Machine-learning estimates, not calculations

monoclinic HfO2 (P21/c), As on the O sublattice directly beside a single H interstitial | ML-HSE06 (remark: shallow levels aren't counted) | +2/0 level, VBM-referenced: 2.19 eV